Within ML-HSE06 with spin–orbit coupling, AlAs/Al0.8125Ga0.1875P on AlAs0.3125P0.6875(001) (remark: this method failed a lab check) is found to have a conduction band offset E$_c$(Al$_{0.8125}$Ga$_{0.1875}$P) − E$_c$(AlAs) of -0.13 eV.
Within ML-HSE06 with spin–orbit coupling, the In$_{0.1875}$Ga$_{0.8125}$Sb/In$_{0.9375}$Ga$_{0.0625}$As$_{0.1875}$P$_{0.8125}$ interface on a (001) InAs substrate (remark: this method failed a lab check) is found to have a conduction band offset E$_c$(In$_{0.9375}$Ga$_{0.0625}$As$_{0.1875}$P$_{0.8125}$) − E$_c$(In$_{0.1875}$Ga$_{0.8125}$Sb) of -0.46 eV.
Zn0.4375Cd0.5625Se/In0.5Al0.4375Ga0.0625As on InP(001) was studied in ML-HSE06 with spin–orbit coupling (remark: this method failed a lab check), where its conduction band offset E$_c$(In$_{0.5}$Al$_{0.4375}$Ga$_{0.0625}$As) − E$_c$(Zn$_{0.4375}$Cd$_{0.5625}$Se) equals 0.27 eV.
Within ML-HSE06 with spin–orbit coupling, the In$_{0.875}$Al$_{0.125}$As/In$_{0.75}$Ga$_{0.25}$As interface on a (001) GaSb substrate (remark: this method failed a lab check) is found to have a conduction band offset E$_c$(In$_{0.75}$Ga$_{0.25}$As) − E$_c$(In$_{0.875}$Al$_{0.125}$As) of -0.15 eV.
Within ML-HSE06 with spin–orbit coupling, the In$_{0.9375}$Ga$_{0.0625}$As/In$_{0.1875}$Ga$_{0.8125}$Sb interface on a (001) InP substrate (remark: this method failed a lab check) is found to have a conduction band offset E$_c$(In$_{0.1875}$Ga$_{0.8125}$Sb) − E$_c$(In$_{0.9375}$Ga$_{0.0625}$As) of 0.91 eV.
the Si$_{0.84375}$Ge$_{0.15625}$/Ge interface on a (110) Si$_{0.75}$Ge$_{0.25}$ substrate was studied in ML-HSE06 with spin–orbit coupling (remark: this method failed a lab check), where its conduction band offset E$_c$(Ge) − E$_c$(Si$_{0.84375}$Ge$_{0.15625}$) equals 0.22 eV.
Within ML-HSE06 with spin–orbit coupling, Si0.21875Ge0.78125/Si on Ge(110) (remark: this method failed a lab check) is found to have a conduction band offset E$_c$(Si) − E$_c$(Si$_{0.21875}$Ge$_{0.78125}$) of -0.44 eV.
the Ge/Al$_{0.25}$Ga$_{0.75}$As$_{0.5625}$Sb$_{0.4375}$ interface on a (001) GaAs substrate was studied in ML-HSE06 with spin–orbit coupling (remark: this method failed a lab check), where its conduction band offset E$_c$(Al$_{0.25}$Ga$_{0.75}$As$_{0.5625}$Sb$_{0.4375}$) − E$_c$(Ge) equals 0.24 eV.
Within ML-HSE06 with spin–orbit coupling, In0.1875Ga0.8125As/Al0.75Ga0.25As0.25Sb0.75 on GaAs(001) (remark: this method failed a lab check) is found to have a conduction band offset E$_c$(Al$_{0.75}$Ga$_{0.25}$As$_{0.25}$Sb$_{0.75}$) − E$_c$(In$_{0.1875}$Ga$_{0.8125}$As) of 0.28 eV.
Within ML-HSE06 with spin–orbit coupling, the In$_{0.6875}$Ga$_{0.3125}$As/In$_{0.25}$Ga$_{0.75}$Sb interface on a (001) InP substrate (remark: this method failed a lab check) is found to have a conduction band offset E$_c$(In$_{0.25}$Ga$_{0.75}$Sb) − E$_c$(In$_{0.6875}$Ga$_{0.3125}$As) of 0.81 eV.
Al0.9375In0.0625As0.5625P0.4375/Si0.71875Ge0.28125 on Ge(110) was studied in ML-HSE06 with spin–orbit coupling (remark: this method failed a lab check), where its conduction band offset E$_c$(Si$_{0.71875}$Ge$_{0.28125}$) − E$_c$(Al$_{0.9375}$In$_{0.0625}$As$_{0.5625}$P$_{0.4375}$) equals -0.21 eV.
Within ML-HSE06 with spin–orbit coupling, the GaAs/GaAs$_{0.375}$Sb$_{0.625}$ interface on a (001) Si$_{0.75}$Ge$_{0.25}$ substrate (remark: this method failed a lab check) is found to have a conduction band offset E$_c$(GaAs$_{0.375}$Sb$_{0.625}$) − E$_c$(GaAs) of 0.09 eV.
the Al$_{0.6875}$Ga$_{0.3125}$P/Al$_{0.3125}$Ga$_{0.6875}$P interface on a (001) AlAs$_{0.3125}$P$_{0.6875}$ substrate was studied in ML-HSE06 with spin–orbit coupling (remark: this method failed a lab check), where its conduction band offset E$_c$(Al$_{0.3125}$Ga$_{0.6875}$P) − E$_c$(Al$_{0.6875}$Ga$_{0.3125}$P) equals 0.17 eV.
the InP/GaAs$_{0.5}$Sb$_{0.5}$ interface on a (001) AlP substrate was studied in ML-HSE06 with spin–orbit coupling (remark: this method failed a lab check), where its conduction band offset E$_c$(GaAs$_{0.5}$Sb$_{0.5}$) − E$_c$(InP) equals 0.25 eV.
In0.75Ga0.25As/In0.875Al0.0625Ga0.0625As on InP(001) was studied in ML-HSE06 with spin–orbit coupling (remark: this method failed a lab check), where its conduction band offset E$_c$(In$_{0.875}$Al$_{0.0625}$Ga$_{0.0625}$As) − E$_c$(In$_{0.75}$Ga$_{0.25}$As) equals 0.04 eV.
the Zn$_{0.375}$Cd$_{0.625}$Se/In$_{0.6875}$Ga$_{0.3125}$P interface on a (001) GaP$_{0.0625}$Sb$_{0.9375}$ substrate was studied in ML-HSE06 with spin–orbit coupling (remark: this method failed a lab check), where its conduction band offset E$_c$(In$_{0.6875}$Ga$_{0.3125}$P) − E$_c$(Zn$_{0.375}$Cd$_{0.625}$Se) equals 0.06 eV.
Within ML-HSE06 with spin–orbit coupling, the In$_{0.4375}$Al$_{0.5625}$As$_{0.75}$P$_{0.25}$/In$_{0.3125}$Ga$_{0.6875}$As interface on a (001) InP substrate (remark: this method failed a lab check) is found to have a conduction band offset E$_c$(In$_{0.3125}$Ga$_{0.6875}$As) − E$_c$(In$_{0.4375}$Al$_{0.5625}$As$_{0.75}$P$_{0.25}$) of -0.68 eV.
the GaAs/Al$_{0.125}$Ga$_{0.875}$As interface on a (001) GaAs$_{0.875}$Sb$_{0.125}$ substrate was studied in ML-HSE06 with spin–orbit coupling (remark: this method failed a lab check), where its conduction band offset E$_c$(Al$_{0.125}$Ga$_{0.875}$As) − E$_c$(GaAs) equals 0.07 eV.
Within ML-HSE06 with spin–orbit coupling, the In$_{0.3125}$Ga$_{0.6875}$P/Al$_{0.0625}$Ga$_{0.9375}$P interface on a (001) GaAs substrate (remark: this method failed a lab check) is found to have a conduction band offset E$_c$(Al$_{0.0625}$Ga$_{0.9375}$P) − E$_c$(In$_{0.3125}$Ga$_{0.6875}$P) of -0.24 eV.
Within ML-HSE06 with spin–orbit coupling, the In$_{0.3125}$Al$_{0.6875}$As/Hg$_{0.375}$Zn$_{0.625}$Te interface on a (110) GaAs$_{0.4375}$Sb$_{0.5625}$ substrate (remark: this method failed a lab check) is found to have a conduction band offset E$_c$(Hg$_{0.375}$Zn$_{0.625}$Te) − E$_c$(In$_{0.3125}$Al$_{0.6875}$As) of 0.05 eV.
the Hg$_{0.6875}$Mg$_{0.3125}$Te/Hg$_{0.1875}$Cd$_{0.8125}$Se$_{0.1875}$Te$_{0.8125}$ interface on a (001) CdTe substrate was studied in ML-HSE06 with spin–orbit coupling (remark: this method failed a lab check), where its conduction band offset E$_c$(Hg$_{0.1875}$Cd$_{0.8125}$Se$_{0.1875}$Te$_{0.8125}$) − E$_c$(Hg$_{0.6875}$Mg$_{0.3125}$Te) equals 0.14 eV.
Within ML-HSE06 with spin–orbit coupling, the GaAs$_{0.5}$Sb$_{0.5}$/Al$_{0.75}$Ga$_{0.25}$As$_{0.375}$P$_{0.625}$ interface on a (001) In$_{0.75}$Ga$_{0.25}$As substrate (remark: this method failed a lab check) is found to have a conduction band offset E$_c$(Al$_{0.75}$Ga$_{0.25}$As$_{0.375}$P$_{0.625}$) − E$_c$(GaAs$_{0.5}$Sb$_{0.5}$) of 0.02 eV.
the GaSb/GaP interface on a (001) AlSb substrate was studied in ML-HSE06 with spin–orbit coupling (remark: this method failed a lab check), where its conduction band offset E$_c$(GaP) − E$_c$(GaSb) equals -0.58 eV.
Within ML-HSE06 with spin–orbit coupling, the AlAs/In$_{0.1875}$Al$_{0.8125}$P interface on a (001) In$_{0.1875}$Al$_{0.8125}$P substrate (remark: this method failed a lab check) is found to have a conduction band offset E$_c$(In$_{0.1875}$Al$_{0.8125}$P) − E$_c$(AlAs) of -0.08 eV.
Within ML-HSE06 with spin–orbit coupling, Al0.1875Ga0.8125As/Zn0.375Mg0.625Se on In0.125Ga0.875As(001) (remark: this method failed a lab check) is found to have a conduction band offset E$_c$(Zn$_{0.375}$Mg$_{0.625}$Se) − E$_c$(Al$_{0.1875}$Ga$_{0.8125}$As) of 0.15 eV.
the Al$_{0.625}$Ga$_{0.375}$Sb/In$_{0.1875}$Al$_{0.8125}$As$_{0.5625}$Sb$_{0.4375}$ interface on a (001) AlAs$_{0.375}$Sb$_{0.625}$ substrate was studied in ML-HSE06 with spin–orbit coupling (remark: this method failed a lab check), where its conduction band offset E$_c$(In$_{0.1875}$Al$_{0.8125}$As$_{0.5625}$Sb$_{0.4375}$) − E$_c$(Al$_{0.625}$Ga$_{0.375}$Sb) equals -0.07 eV.
Within ML-HSE06 with spin–orbit coupling, the In$_{0.0625}$Al$_{0.5}$Ga$_{0.4375}$N/Al$_{0.625}$Ga$_{0.375}$As interface on a (0001) In$_{0.1875}$Ga$_{0.8125}$N substrate (remark: this method failed a lab check) is found to have a conduction band offset E$_c$(Al$_{0.625}$Ga$_{0.375}$As) − E$_c$(In$_{0.0625}$Al$_{0.5}$Ga$_{0.4375}$N) of -0.02 eV.
Within ML-HSE06 with spin–orbit coupling, the CdSe$_{0.25}$Te$_{0.75}$/ZnSe$_{0.375}$Te$_{0.625}$ interface on a (001) Zn$_{0.375}$Cd$_{0.625}$Te substrate (remark: this method failed a lab check) is found to have a conduction band offset E$_c$(ZnSe$_{0.375}$Te$_{0.625}$) − E$_c$(CdSe$_{0.25}$Te$_{0.75}$) of 0.30 eV.
Within ML-HSE06 with spin–orbit coupling, the In$_{0.875}$Ga$_{0.125}$As/In$_{0.8125}$Al$_{0.1875}$As interface on a (001) InP substrate (remark: this method failed a lab check) is found to have a conduction band offset E$_c$(In$_{0.8125}$Al$_{0.1875}$As) − E$_c$(In$_{0.875}$Ga$_{0.125}$As) of 0.25 eV.
Within ML-HSE06 with spin–orbit coupling, the In$_{0.8125}$Ga$_{0.1875}$As/In$_{0.5}$Ga$_{0.5}$As$_{0.875}$P$_{0.125}$ interface on a (001) AlAs$_{0.5625}$P$_{0.4375}$ substrate (remark: this method failed a lab check) is found to have a conduction band offset E$_c$(In$_{0.5}$Ga$_{0.5}$As$_{0.875}$P$_{0.125}$) − E$_c$(In$_{0.8125}$Ga$_{0.1875}$As) of 0.28 eV.
the In$_{0.375}$Al$_{0.3125}$Ga$_{0.3125}$As/In$_{0.6875}$Al$_{0.3125}$As interface on a (110) ZnSe$_{0.8125}$Te$_{0.1875}$ substrate was studied in ML-HSE06 with spin–orbit coupling (remark: this method failed a lab check), where its conduction band offset E$_c$(In$_{0.6875}$Al$_{0.3125}$As) − E$_c$(In$_{0.375}$Al$_{0.3125}$Ga$_{0.3125}$As) equals -0.09 eV.
Within ML-HSE06 with spin–orbit coupling, CdSe/In0.875Al0.125P0.8125Sb0.1875 on InP(001) (remark: this method failed a lab check) is found to have a conduction band offset E$_c$(In$_{0.875}$Al$_{0.125}$P$_{0.8125}$Sb$_{0.1875}$) − E$_c$(CdSe) of 0.44 eV.